Estimates for ideal, clean interfaces

## Co(0001) bonded to PtSi(210) (MnP structure)
ML-estimated r2SCAN+rVV10 results
remark: this method has passed no lab check, and failed one on pairs that react
work of interfacial separation per unit area: 2.89 J/m^2

## HfRu(100) [Pm-3m]/CdTe(100) [F-43m] interface
ML-estimated r2SCAN+rVV10 results
remark: this method failed a lab check: work of separation
interface separation energy: 2.45 J/m^2